Read every value below as a machine-learned estimate of what the stated method would give, not as a calculation or measurement. Some random noise has been added.

Checked the ML-r²SCAN interface segregation energy (referenced to the dopant inside the semiconductor, negative if the best interface site attracts it) for the Ag/Ge(001) heterointerface hosting an interstitial Fe atom (remark: an idealized interface) and got -1.6 eV.
Our ML-r²SCAN estimate of the interfacial work of separation (both surfaces relaxed, impurity retained by the one that binds it more strongly) for Pb(111) in contact with NbB(010) (CrB structure) across an interface containing 1.55 ML of C (remark: not checked against measurements) is about 0.38 J m⁻².
The film-substrate work of separation (including relaxation, with the impurity remaining on the surface where it is more stable) for TiAl(101) bonded to HfO2(210) (polar orthorhombic hafnia structure) with 5.3e14 Al atoms per square centimetre in between (remark: not checked against measurements), according to ML-r²SCAN, is about 1.5 J m⁻².
For a Co interstitial defect neighboring the In vacancy (Co_i–V_In) in CuAu-I ordered In0.5Ga0.5As (compositionally ordered alloy), ML-HSE06 gives the Eb for neutral pair from neutral constituents (positive if bound) as 3.1 eV.
With ML-r²SCAN, the dopant segregation energy for the Zn_i defect at the interface of Ni3Ge on Si(110) (remark: an idealized interface) is -2.0 eV.
Here the neutral-pair binding energy for a pair of adjacent defects in 1L-WSe2 comprising an adsorbed Mo atom and Ru on the W sublattice is given by ML-HSE06 as about 2.4 eV.
In the ML-r²SCAN description of the PtSn/Si(110) interface with one Ti atom in an interstitial position (remark: an idealized interface), the bulk-to-interface segregation energy is -2.0 eV.
Note on VB(111) (CrB structure) covered first with 11.4 atoms of Al per square nanometre and then with In(101) (remark: this method has passed no lab check, and failed one on pairs that react): work of separation with ML-r2SCAN+rVV10 is about 1.59 J m⁻².
The ML-HSE06 binding energy (positive if they attract) (between neutral defects) for Be on Si's site next to La on Si's site in diamond cubic Si (Fd-3m) is about 1.9 eV.
With exchange and correlation described by ML-HSE06, the binding energy (positive if they attract) (between neutral defects) for the complex formed by sulfur at an interstitial site and lanthanum-site vanadium in rhombohedral LAO is about 6.8 eV.
For the interfacial work of separation for the K(110)/B-ended Ta2B(001) (CuAl2 structure) interface with C at an areal density of 7.5 nm^-2 (remark: this method has passed no lab check, and failed one on pairs that react), the ML-r2SCAN+rVV10 value is about 1.7 J m⁻².
For a system consisting of a film of Pd(111) on C-ended WC(0001) (tungsten carbide structure) with 3/4 ML of S at the interface (remark: this method has passed no lab check, and failed one on pairs that react), the ML-r2SCAN+rVV10 relaxed work of adhesion is 1.4 J m⁻².
The ML-r²SCAN value of the work of separation for Ir(001)/Nb2C(01-11) (anti-CdI2 structure) with 0.79 ML of N between film and substrate (remark: not checked against measurements) is 1.9 J m⁻².
